Estimated by a model fitted to DFT

| crystal | method | remark | interfacial work of separation [J m-2] |
|---|---|---|---|
| Li₂S(110) [Fm3̄m]/AlP(110) [F4̄3m] junction | ML-estimated r²SCAN+rVV10 | - | 1.53 |
| AlGaN₂(010) [Pmc2₁] [wurtzite (10-10)]/BN(100) [F4̄3m] junction | ML-estimated r²SCAN+rVV10 | - | 2.53 |
| ZnS(110) [F4̄3m]/BaZrO₃(110) [Pm3̄m] junction | ML-estimated r²SCAN+rVV10 | - | 1.08 |
| SrZrO₃(010) [Pnma]/ZnIn₂Se₄(001) [I4̄] junction | ML-estimated r²SCAN+rVV10 | - | 1.05 |
| Co₂MnSn(111) [Fm3̄m]/LaMg₃(111) [Fm3̄m] junction | ML-estimated r²SCAN+rVV10 | - | 3.25 |
| YCo₅(0001) [P6/mmm]/TiSi₂(001) [Fddd] junction | ML-estimated r²SCAN+rVV10 | - | 5.19 |
| Fm-3m Ni(111) on Fddd RuGa2(001) | ML-estimated r²SCAN+rVV10 | this method failed a lab check: work of separation | 3.96 |
| RbNdSe₂(101̄1) [R3̄m]/SnSe(010) [Cmcm] junction | ML-estimated r²SCAN+rVV10 | - | 0.26 |